Estimated by a model fitted to DFT

Crystal, Case, Method, Remark, Transition level below conduction band (+5/+3) [eV]
tetragonal SrTiO3, Ga atom occupying a Sr site next to a Ti_i interstitial, surrogate HSE06, shallow levels aren't counted, 0.61